All values below are estimates from a machine-learned model of what the named method would give, not calculations or measurements. Some random noise has been added.

For the binding energy for Mn at a site normally held by Si next to a single In atom replacing Ge in SiGe (F-43m) (remark: all defects neutral), the ML-HSE06 value is about 0.30 eV.
Modelling an interface between HfGe and Si(110) containing Ga substituting for Si (remark: an idealized interface) with ML-r2SCAN, one finds that the segregation energy per atom (most stable interface position minus a position inside the semiconductor) is -1.0 eV.
For the H interstitial paired with the Bi-on-O substitution at nearest-neighbour distance in HfZrO4, the pair binding energy (energy of the isolated neutral defects minus that of the neutral pair) expected from ML-HSE06 is 2.66 eV.
The ML-HSE06 total binding energy for a single Ge3InV defect in Si (remark: all defects neutral) is 3.5 eV.
Using ML-HSE06, we find that the neutral complex binding energy for a single H atom replacing Ge and the Ti-on-Ge substitution on neighbouring sites in germanium is 1.45 eV.
Applied to litharge-type PbO(001) covered first with 10.1 atoms/nm² of H and then with Pt3Sn(111) (remark: this method failed a lab check: a work of adhesion's change between two substrates), ML-r2SCAN+rVV10 gives the relaxed separation work as 0.47 J/m2.
